ML-DFT (r2SCAN) predicts that amorphous In74Ge20Zr6 oxide (remark: a learned potential made the glass) has a static dielectric constant of 15.
ML-DFT (r2SCAN) predicts that glassy Ge29Hf23Se48 (remark: a learned potential made the glass) has a static dielectric constant of 19.
ML-DFT (r2SCAN) predicts that glassy As6Ge9Sb8Se77 (remark: a learned potential made the glass) has a static dielectric constant of 11.
ML-DFT (r2SCAN) predicts that amorphous As21Y27Se52 (remark: a learned potential made the glass) has a static dielectric constant of 18.
ML-DFT (r2SCAN) gives glassy Si0.54Lu0.39Ca0.07O1.735 (remark: a learned potential made the glass) a static dielectric constant of 8.
ML-DFT (r2SCAN) predicts that glassy Al0.79Lu0.16B0.05O1.5 (remark: a learned potential made the glass) has a static dielectric constant of 9.
ML-DFT (r2SCAN) predicts that glassy Y0.8Zr0.13Mg0.07O1.53 (remark: a learned potential made the glass) has a static dielectric constant of 19.
ML-DFT (r2SCAN) gives glassy As19Se60Te21 (remark: a learned potential made the glass) a static dielectric constant of 16.